Machine-learning estimates, not calculations

{"compound": "α-Al2O3", "system": "first-neighbour pair formed by C substituting for Al and substitutional K on the Al site", "method": "estimated HSE06", "remark": "shallow levels aren't counted", "transition level for +1/0 relative to the VBM [eV]": 1.47}